Machine-learning estimates for materials that may not exist.

With ML-r2SCAN+rVV10, we obtain for a dysprosium(0001)/tantalum oxynitride (111) stack (remark: this method failed a lab check) an interface separation energy of 3.19 J/m².
Calculations on β-(AlxGa1−x)2O3 (x = 0.125)/β-Al0.75In0.5Ga0.75O3 grown on β-Al0.75Ga1.25O3(−201) with an ML model of a dielectric-dependent hybrid with spin–orbit coupling (remark: this method failed a lab check) yield a valence band lineup (β-Al0.25Ga1.75O3 measured from β-Al0.75In0.5Ga0.75O3) of -0.38 eV.
Calculations on GdOs4Si4 in P4_2/n, tetragonal with ML-HSE06 yield a predicted electronic band gap of 0.00 eV.
Calculations on In0.75Al0.25As0.375Sb0.625/GaSb on InAs0.3125Sb0.6875(001) with ML-HSE06 with spin–orbit coupling (remark: this method failed a lab check) yield a valence band lineup (In0.75Al0.25As0.375Sb0.625 measured from GaSb) of -0.34 eV.
With ML-r2SCAN, we obtain for Y4Co19Ir in Imm2 a bulk modulus K of 148 GPa.
Calculations on Cu2Sr3V3O16 in Cm, monoclinic with ML-r2SCAN+U yield an E_form of -2.05 eV atom⁻¹.
With ML-r2SCAN with HSE06 band edges, we obtain for the V3Ir/Ga2AsSb(110) metal-semiconductor junction (remark: this method failed a lab check) a Schottky barrier to the conduction band of 0.13 eV.
With an ML model of the study of a defect (r2SCAN+rVV10, against HSE06's band edges), we obtain for Na at an interstitial site (Na_i) in ScZrRh2SbTe in P-4m2, tetragonal (remark: further charges may be stable) a formation energy of the defect with the Fermi level at mid-gap, under growth conditions that favour it of 2.63 eV.
With ML-r2SCAN+U, we obtain for Sr16V12O39 in P1, triclinic a m_e* of 2.8 m0.
With ML-r2SCAN+rVV10, we obtain for a TlAgTe(001)/ferroelectric orthorhombic zirconia(100) stack (remark: this method failed a lab check) an interface separation energy of 0.50 J/m².
Calculations on Cs2CeNa2Se4 in C2/m with ML-HSE06 yield a predicted electronic band gap of 1.84 eV.
Calculations on zinc selenide (111)A on cubic germanium telluride (110) with ML-r2SCAN+rVV10 with HSE06 band edges yield a valence band lineup (ZnSe measured from GeTe) of -1.26 eV.
With ML-r2SCAN+rVV10, we obtain for 1L-Bi2Se3 contacted by PtTe an unrelaxed work of adhesion of 0.31 J/m².
With ML-r2SCAN+rVV10, we obtain for K2TlLaBr6 in R3 an E_form of -1.86 eV atom⁻¹.
Calculations on the (210) surface of Cu2CaUO6 in Fm-3m with ML-r2SCAN yield a surface energy γ of 0.93 J/m².
Calculations on RbHoO2(0001) on strontium zinc oxide (101) with ML-r2SCAN+rVV10 with HSE06 band edges (remark: 4f levels left out) yield a valence band lineup (RbHoO2 measured from SrZnO2) of 1.50 eV.